Estimates, from a fitted model

Columns: ML-estimated melting point [kelvins]; ML-estimated rigidity modulus [GPa]; ML-estimated enthalpy of formation [eV/atom]
Co2InZr is 1666 69 -0.39
Au3 In2 S2 is 863 17 -0.34
F1 I1 Sn1 is 576 9 -1.39
K0.13Rb0.87Cl is 919 7.8 -2.24
Li19Mo3H2N13 is 1185 44 -0.72
Fe1 Si3 is 1376 110 -0.24
Al9 Mo8 Sm26 is 1199 29 -0.19
RbGaO2 is 1670 33 -2.14
Bi1 Br5 Cs2 is 854 6.3 -1.44
P3IrI3 is 850 20 -0.39
Cu1 Hf1 is 1423 49 -0.19
Ag2 K1 Ta1 Te4 (I-42m) is 910 6.2 -0.43
Al0.47Co1.53 is 1519 63 -0.25
As1 O5 Ta1 is 1613 47 -2.26
Cs1 O4 Tc1 is 816 7.7 -1.78
I1 Si1 is 710 9 -0.26
NaInH8Li4 is 653 22 -0.24
N1 Te3 Yb3 (P21/c) is 1529 25 -1.54
Ga1 Ge4 La1 (P6/mmm) is 1008 32 -0.39
As4 B1 Ba1 Fe2 Na3 is 1213 22 -0.53
Br6 Ce1 K3 is 910 7.2 -2.12
Se3 Y2 is 1883 26 -2.14
Ho3 Tl1 is 1583 26 -0.36
Ga2 Si2 Sr1 is 1151 43 -0.35